Surrogate-model predictions

{"formula": "baddeleyite-type HfO2", "case": "vacancy–Al complex (V_Hf–Al_Hf)", "xc": "ML-HSE06 hybrid DFT", "binding energy (positive if they attract) (Al_Hf(-1) + v_Hf(-2) → Al_Hf–v_Hf(-3)) [eV]": 0.76}
{"formula": "diamond cubic Si", "sg": "Fd-3m, #227", "case": "K–Be complex (K_i–Be_Si)", "xc": "ML-estimated HSE06 hybrid DFT", "binding energy (positive if they attract) (Be_Si(-2) + K_i(+1) → Be_Si–K_i(-1)) [eV]": 0.97}